Predictions of a model fitted to DFT (not simulated directly):

compound	symmetry	system	functional	remark	result
MgZnSi₂P₄	I-4, No. 82	sulfur at the silicon position	an ML model of the study of a defect (r2SCAN, against HSE06's band edges)	further charges may be stable	defect formation energy for a midgap Fermi level, minimized over the allowed atomic chemical potentials 2.59 eV
ZrFe15Pt40	P1	(001) surface	ML-r²SCAN	-	WF 5.13 eV
Co₇₈Ca₈P₁₄ metallic glass (at.%)	-	-	ML-r²SCAN	a learned potential made the glass	mass density (ρ) 7.18 g/cm³
KNb₀.₅Ta₀.₅O₃–LaAlO₃ heterointerface on a (001) SrHf₀.₇₅Ti₀.₂₅O₃ substrate	-	-	an ML model of a dielectric-dependent hybrid with spin–orbit coupling	this method failed a lab check	conduction-band offset (LaAlO₃ minus KTa₀.₅Nb₀.₅O₃) 1.96 eV
NbCrN on a Cd₂SeTe (001) substrate	-	-	ML-r2SCAN with HSE06 band edges	this method failed a lab check	φBn -0.02 eV
LuFeGe	Pnma, No. 62	-	ML-r²SCAN	-	plasma energy ħω_p 1.82 eV
BaPtSn	P2₁3, No. 198	(100)-oriented surface	ML-RPBE	-	Ead of N using RPBE 0.81 eV
Y2AuGe	P21/m	-	ML-r²SCAN	-	plasma energy ħω_p 2.77 eV
Sr₅Cr₄Mo₆Se₅O₄₅	Pm, No. 6	-	ML-r²SCAN	-	εs 12.5
bcc Ta (110) on top of cubic CdF₂ (110)	-	-	ML-r2SCAN+rVV10	this method failed a lab check	interfacial work of separation 2.53 J/m²
In5P18	P3m1	neutral In vacancy, In-rich	ML-r2SCAN+rVV10	-	defect formation enthalpy ΔHf 0.90 eV
SnTaWO₆	P1, No. 1	-	ML-r2SCAN+U	-	shear elastic modulus 61 GPa